# Approximate values from a learned model for real and hypothetical materials

Within ML-DFT (r2SCAN), PtBiZr$_4$La$_2$ (I$\bar{4}$m2, tetragonal) is found to have a ħω_p of 2.78 eV.
Within ML-DFT (r2SCAN), Sc$_2$MnIr$_6$ (P2$_1$/c, monoclinic) is found to have a ħω_p of 2.13 eV.
Sn$_4$Li$_{15}$ (I$\bar{4}$3d, cubic) was studied in ML-r²SCAN, from the Fermi surface, where its ⟨ω$_p$⟩ equals 1.90 eV.
TiInCu$_3$Si$_3$Ru (P6$_3$mc, hexagonal) was studied in ML-DFT (r2SCAN), where its ħω_p equals 3.06 eV.